| Compound | Symmetry | Functional | Result |
|---|---|---|---|
| ZrO(CO3) | P-1 | ML-r2SCAN meta-GGA | r2SCAN electronic dielectric constant 3.60 |
| Ga4GeSb2Te | I-42m | ML-r2SCAN meta-GGA | r2SCAN electronic dielectric constant 14.8 |
| RbNaO | P4/nmm | ML-HSE06 hybrid DFT | high-frequency dielectric constant 2.95 |
| Zr2Cu2WSe4S4 | P-1 | ML-r2SCAN and r2SCAN+rVV10 | high-frequency dielectric constant 8.9 |